Learned estimates of DFT results for materials that may not exist

Calculations on Ni2CoPt (Cmmm) with ML-r2SCAN meta-GGA yield an imaginary part of the interband dielectric function at 1.5 eV of 31.0.
Calculations on Li2TiPd4P4 (C2/m) with ML-r2SCAN meta-GGA yield an imaginary part of the interband dielectric function at 1.5 eV of 18.6.
Calculations on orthorhombic ordered In0.125Al0.875 (Fmmm, No. 69) with ML-r2SCAN meta-GGA yield an imaginary part of the interband dielectric function at 1.5 eV of 35.1.
Calculations on orthorhombic Y2Rh5Ir (Amm2, No. 38) with ML-r2SCAN meta-GGA yield an imaginary part of the interband dielectric function at 1.5 eV of 39.5.
With ML-r2SCAN meta-GGA, we obtain for tetragonal Cr4CoSn12Pt5 (P4/nmm, No. 129) an imaginary part of the interband dielectric function at 1.5 eV of 27.3.
Calculations on tetragonal LuHfSi (P4/nmm, No. 129) with ML-r2SCAN meta-GGA yield an imaginary part of the interband dielectric function at 1.5 eV of 17.3.
Calculations on tetragonal Ca2LaAl2O7 (I4/mmm, No. 139) with ML-r2SCAN meta-GGA yield an imaginary part of the interband dielectric function at 1.5 eV of 1.18.
Calculations on orthorhombic CuIn7 (P21212, No. 18) with ML-r2SCAN meta-GGA yield an imaginary part of the interband dielectric function at 1.5 eV of 36.5.
With ML-r2SCAN meta-GGA, we obtain for orthorhombic Zr3Cu2Zn (Cmmm, No. 65) an imaginary part of the interband dielectric function at 1.5 eV of 22.8.
With ML-r2SCAN meta-GGA, we obtain for hexagonal Co2PtZn6 (P6/mmm, No. 191) an imaginary part of the interband dielectric function at 1.5 eV of 26.9.
With ML-r2SCAN meta-GGA, we obtain for hexagonal Sn5Au3Zn (P63/mcm, No. 193) an imaginary part of the interband dielectric function at 1.5 eV of 38.7.
With ML-r2SCAN meta-GGA, we obtain for hexagonal Y4P3Se (P63/mmc, No. 194) an imaginary part of the interband dielectric function at 1.5 eV of 4.85.
Calculations on tetragonal Pt4Mn3 (I4/mmm, No. 139) with ML-r2SCAN meta-GGA yield an imaginary part of the interband dielectric function at 1.5 eV of 32.3.
With ML-r2SCAN meta-GGA, we obtain for orthorhombic Rh2GaSi (Pmmn, No. 59) an imaginary part of the interband dielectric function at 1.5 eV of 15.8.
Calculations on tetragonal MnPd (P4/mmm, No. 123) with ML-r2SCAN meta-GGA yield an imaginary part of the interband dielectric function at 1.5 eV of 35.6.
Calculations on trigonal Mn2Ni3In (P-3m1, No. 164) with ML-r2SCAN meta-GGA yield an imaginary part of the interband dielectric function at 1.5 eV of 12.8.
Calculations on LaMg2Ga4 (C2/c) with ML-r2SCAN meta-GGA yield an imaginary part of the interband dielectric function at 1.5 eV of 26.8.
Calculations on La6In5Sn (P3m1) with ML-r2SCAN meta-GGA yield an imaginary part of the interband dielectric function at 1.5 eV of 30.9.
With ML-r2SCAN meta-GGA, we obtain for Ho7Pt3 (I4/mmm) an imaginary part of the interband dielectric function at 1.5 eV of 24.0.
With ML-r2SCAN meta-GGA, we obtain for tetragonal Zr2RhZn (P4/mmm, No. 123) an imaginary part of the interband dielectric function at 1.5 eV of 28.9.
Calculations on orthorhombic La7Sc3 (Immm, No. 71) with ML-r2SCAN meta-GGA yield an imaginary part of the interband dielectric function at 1.5 eV of 33.1.
Calculations on rhombohedral Nb2Rh3Zn2 (R-3m, No. 166) with ML-r2SCAN meta-GGA yield an imaginary part of the interband dielectric function at 1.5 eV of 24.0.
Calculations on NpPd (Fm-3m) with ML-r2SCAN+rVV10 yield an imaginary part of the interband dielectric function at 1.5 eV of 22.1.
With ML-r2SCAN meta-GGA, we obtain for orthorhombic La3Zn3Sn4Ge2 (Cmcm, No. 63) an imaginary part of the interband dielectric function at 1.5 eV of 31.1.
Calculations on monoclinic La2Cu3AgSn4 (C2/m, No. 12) with ML-r2SCAN meta-GGA yield an imaginary part of the interband dielectric function at 1.5 eV of 20.0.
Calculations on CaCuSn2 (P4/nmm) with ML-r2SCAN meta-GGA yield an imaginary part of the interband dielectric function at 1.5 eV of 18.1.
Calculations on monoclinic Pt5AuAl6 (P2/m, No. 10) with ML-r2SCAN meta-GGA yield an imaginary part of the interband dielectric function at 1.5 eV of 7.3.
With ML-r2SCAN meta-GGA, we obtain for orthorhombic Sn2Pt5Al4 (Fmmm, No. 69) an imaginary part of the interband dielectric function at 1.5 eV of 23.7.
With ML-r2SCAN meta-GGA, we obtain for tetragonal MgNiIn2 (I4/mmm, No. 139) an imaginary part of the interband dielectric function at 1.5 eV of 32.6.
With ML-r2SCAN meta-GGA, we obtain for Y2Ni3P4 (P-4m2) an imaginary part of the interband dielectric function at 1.5 eV of 16.8.
With ML-r2SCAN meta-GGA, we obtain for orthorhombic Sc2Mg (Cmcm, No. 63) an imaginary part of the interband dielectric function at 1.5 eV of 22.2.
Calculations on cubic FeMg2 (Fm-3m, No. 225) with ML-r2SCAN meta-GGA yield an imaginary part of the interband dielectric function at 1.5 eV of 24.9.